Surrogate-model predictions for materials that may not exist.

## Pt₁₂GeSb₃ in #123
ML-r2SCAN results
v_F,rms: 3.0 ×10⁵ m/s

## RhFeSi₂ in #26
ML-r2SCAN results
density: 7.2 g/cm3

## La₄CuZn in #123
ML-r2SCAN+rVV10 results
imaginary part of the interband dielectric function at 1.25 eV: 33

## Pd₈In₂Sn in #12
ML-r2SCAN results
small-sphere absorption in water over the 700–1350 nm range: 5.5 μm²/μm³